Estimates, from a fitted model

# ML-estimated room-temperature thermal conductivity [W/(m K)]; ML-estimated atomic volume [Å³]; ML-estimated θ_D [kelvin]; ML-estimated highest phonon frequency ω_max [cm⁻¹]; ML-estimated formation enthalpy per atom [eV/atom]
Ba3GaSb3: 0.86 37.5 182 184 -1.03
Al0.67Ga0.33N: 30.5 10.77 800 776 -1.35
HoIO: 3.09 23.5 203 506 -3.01
CuCoSnSe4: 1.45 21.6 228 251 -0.41
CoNb2S6: 6.9 18.39 292 421 -0.94
Tm3VO7: 1.46 12.57 416 846 -3.53
GaSb0.12As0.88: 12.7 23.3 330 269 -0.38
Li9TlTe5: 1.55 23.7 232 347 -1.05